# Surrogate-model predictions for materials that may not exist

crystal	space group	system	functional	remark	formation energy with the Fermi level at midgap [eV]
monoclinic Sr₂MgWO₆	P2₁/c	nitrogen replacing oxygen (N_O), growth conditions most conducive to defect formation	ML-r2SCAN with HSE06 band edges	further charges may be stable	1.82
rhombohedral Sc(HCO₂)₃	R3̄c	nitrogen replacing hydrogen (N_H), growth conditions most conducive to defect formation	ML-r2SCAN with HSE06 band edges	further charges may be stable	1.58